Calculated results with some random noise added

The C_O-Ta_Hf pair in monoclinic HfO2 was studied in approximate HSE06, where its E(+3/+2) − E_VBM equals 2.48 eV.